Machine-learning estimates, not calculations

R-3c LaAlO3(01-12) on R-3m KPrO2(10-14) by ML-estimated r2SCAN+rVV10 -> work of separation 1.1 J/m²